1. tetragonal Th2CoN2 in I4/mmm: ML-r2SCAN bulk modulus 159 GPa